1. La6GaTe2 (P-62m): ML-r²SCAN+rVV10 stiffness matrix element C$_{11}$ 80 GPa
2. C$_{12}$H$_{14}$Se$_{2}$O$_{6}$P$_{2}$Sn (P-1, no. 2): ML-r²SCAN+rVV10 stiffness matrix element C$_{11}$ 23 GPa
3. CsBrO$_{3}$ (P3$_{1}$, no. 144): ML-r2SCAN stiffness matrix element C$_{11}$ 34 GPa
4. PdZn$_{6}$Sb$_{2}$ (P-62m, no. 189): ML-r2SCAN stiffness matrix element C$_{11}$ 103 GPa
5. Zn$_{4}$NiS$_{5}$ (Cm, no. 8): ML-r2SCAN stiffness matrix element C$_{11}$ 121 GPa
6. Sr3Si2SnIr2 (P2/m): ML-r2SCAN stiffness matrix element C$_{11}$ 116 GPa
7. Sr2PtAuBi2 (P-6m2): ML-r²SCAN+rVV10 stiffness matrix element C$_{11}$ 124 GPa
8. ScHfNbO$_{6}$ (P4$_{2}$nm, no. 102): ML-r2SCAN stiffness matrix element C$_{11}$ 269 GPa
9. Y$_{3}$PdZn$_{2}$ (Cmmm, no. 65): ML-r2SCAN stiffness matrix element C$_{11}$ 123 GPa
10. Mn$_{2}$Co (C2/m, no. 12): ML-r2SCAN stiffness matrix element C$_{11}$ 222 GPa
11. BrTiIr$_{4}$Ga$_{2}$ (P4/mmm, no. 123): ML-r2SCAN stiffness matrix element C$_{11}$ 282 GPa
12. PrDyTm$_{2}$Te$_{3}$Se$_{3}$ (C2, no. 5): ML-r2SCAN stiffness matrix element C$_{11}$ 87 GPa